Neural-network predictions (not calculations)

At the ML-DFT-r2SCAN level, BiNbReO₆(011̄2) (R3, #146) shows a γ_surf of 0.8 J m-2. According to ML-r2SCAN+rVV10, LiYPdGa(100) (F4̄3m, #216) has a γ_surf of 1.4 J m-2. According to ML-DFT-r2SCAN, LaSb₃Te₆(101̄) (P2₁/m, #11) has a γ_surf of 0.2 J m-2. At the ML-DFT-r2SCAN level, Fe₄CoGa₅(100) (P4/m, #83) shows a γ_surf of 1.6 J m-2.